Machine-learning estimates, not calculations

Aluminum substituting for hafnium next to an oxygen interstitial in baddeleyite-type HfO2 was studied in surrogate HSE06, where its binding energy associated with Al_Hf(0) + O_i(+2) → Al_Hf–O_i(+2) equals 1.24 eV.